Machine-learning estimates, not calculations

Pm-3m Ti3AlN(100) on Pbam PbZrO3(001) / estimated r2SCAN+rVV10 (remark: this method failed a lab check: work of separation) / work per unit area to separate the interface into two free surfaces: 2.97 J m-2